Estimates, from a fitted model

# ML-estimated bandgap [eV]
SrPrAl3O7: 5.84
CoAlO3: 2.43
NiLiAsO4: 4.21
SiZnS3: 3.65
Cs2P1.92Sb0.08PdSe6: 1.62
NbMnSe3: 0.88
Te0.3MoSe1.7: 1.45
Si2Te10Pd: 0.55
InAs0.18Sb0.82: 0.12
Cd0.9991V0.0009Se: 1.76
HoYO3: 5.82
Te0.92Se0.08: 0.43
VBiTe2O8: 2.40
Sb2C4Se4I5: 1.76
selenium monoxide (SeO): 3.07
SmP1.09Se0.91: 1.10
TlGdSr2Se5: 1.71
HfTlSe2: 0.84
SiCdSe2: 2.02
MgLiAsO4: 5.76
FeCu0.9Ni0.1O2: 1.30
Zn0.3Cd0.7Se: 1.92
Cu0.87Zn0.13Cr2O4: 1.90
Ca2.94Mg0.06GaN3: 1.93